{"compound": "Li4CrO5", "space_group": "C2/c", "system": "at 300 K", "method": "ML-DFT (r2SCAN)", "lattice thermal conductivity κl in the c direction [W/(m·K)]": 3.38}
{"compound": "Sc7Al4In4Cu16Ge", "space_group": "I4/m", "method": "ML-DFT (r2SCAN)", "solar absorptance αs (opaque) [%]": 41.0}